Calculated results with some random noise added

Crystal	Symmetry	Case	Method	Result
monoclinic hafnium dioxide	P2_1/c	Li interstitial defect neighboring a Ba atom occupying a Hf lattice site	approximate HSE06	binding energy of the complex (energy cost of separating the pair) for E_F at midgap 1.05 eV
monoclinic ZrO2	P21/c	Ga on Zr's site next to Ga on Zr's site	approximate HSE06	binding energy of the complex (energy cost of separating the pair) for neutral pair from neutral constituents 1.47 eV